Within ML-r2SCAN, Nb3Mn2Si (space group Fd-3m, cubic) is found to have a ρ_0 × λ of 29.4 ×10⁻¹⁶ Ω m².
Within ML-r2SCAN, IrPt2Al3 (space group P4/mmm, tetragonal) is found to have a ρ_0 × λ of 12.0 ×10⁻¹⁶ Ω m².
Within ML-r2SCAN, Pd2Bi5 (space group C2/c, monoclinic) is found to have a ρ_0 × λ of 20.0 ×10⁻¹⁶ Ω m².
Within ML-r2SCAN, Na2Sr (space group P63/mmc) is found to have a ρ_0 × λ of 26.1 ×10⁻¹⁶ Ω m².
Within ML-r2SCAN, ScW4Cu (space group F-43m) is found to have a ρ_0 × λ of 11.7 ×10⁻¹⁶ Ω m².
Cu3IrPd4Pt4 (space group R-3m, rhombohedral) was studied in ML-r2SCAN, where its ρ_0 × λ equals 7.4 ×10⁻¹⁶ Ω m².
Within ML-r2SCAN, TiMn5Pt6 (space group C2/m, monoclinic) is found to have a ρ_0 × λ of 24.2 ×10⁻¹⁶ Ω m².
Sr2PtCu2 (space group Immm) was studied in ML-r2SCAN, where its ρ_0 × λ equals 17.0 ×10⁻¹⁶ Ω m².
HfNiB4 (space group P4/mnc, tetragonal) was studied in ML-r2SCAN, where its ρ_0 × λ equals 20.5 ×10⁻¹⁶ Ω m².
Within ML-r2SCAN, Ba2CaTaO6 (space group C2/m) is found to have a ρ_0 × λ of 43.5 ×10⁻¹⁶ Ω m².
YRhMn (space group P63/mmc) was studied in ML-r2SCAN, where its ρ_0 × λ equals 20.5 ×10⁻¹⁶ Ω m².
SrMg2Zn3 (space group Cmcm) was studied in ML-r2SCAN, where its ρ_0 × λ equals 18.5 ×10⁻¹⁶ Ω m².
Sr2NiPt3Sn4 (space group P-4m2, tetragonal) was studied in ML-r2SCAN, where its ρ_0 × λ equals 15.5 ×10⁻¹⁶ Ω m².
WC (tungsten monocarbide) (space group P-6m2, hexagonal) was studied in ML-r2SCAN, where its ρ_0 × λ equals 27.7 ×10⁻¹⁶ Ω m².
HfNbZnCoIrRh (space group I-4, tetragonal) was studied in ML-r2SCAN, where its ρ_0 × λ equals 39.9 ×10⁻¹⁶ Ω m².
BaMgPd2 (space group Pmmn) was studied in ML-r2SCAN, where its ρ_0 × λ equals 23.9 ×10⁻¹⁶ Ω m².
Within ML-r2SCAN, La4CuPtAu2 (space group P2/m, monoclinic) is found to have a ρ_0 × λ of 16.6 ×10⁻¹⁶ Ω m².
Within ML-r2SCAN, TaAu2Pd (space group I4/mmm, tetragonal) is found to have a ρ_0 × λ of 12.9 ×10⁻¹⁶ Ω m².
Y4Mg3Ag (space group P4/mmm) was studied in ML-r2SCAN, where its ρ_0 × λ equals 19.2 ×10⁻¹⁶ Ω m².
YTiNbIr2 (space group I-4m2, tetragonal) was studied in ML-r2SCAN, where its ρ_0 × λ equals 16.0 ×10⁻¹⁶ Ω m².
Ti3C2As (space group P6_3/mmc, hexagonal) was studied in ML-r2SCAN, where its ρ_0 × λ equals 11.7 ×10⁻¹⁶ Ω m².
La5Ni2Sb (space group I4/mcm, tetragonal) was studied in ML-r2SCAN, where its ρ_0 × λ equals 30.3 ×10⁻¹⁶ Ω m².
Within ML-r2SCAN, La2ScGa6Pd3 (space group P-6m2, hexagonal) is found to have a ρ_0 × λ of 16.7 ×10⁻¹⁶ Ω m².
Within ML-r²SCAN+rVV10, Cs10Sr5P9 (space group R-3m, rhombohedral) is found to have a ρ_0 × λ of 148 ×10⁻¹⁶ Ω m².